TaCdO₃F (P1) by ML-r²SCAN => lattice vibrational free energy at 1000 K -267 meV/atom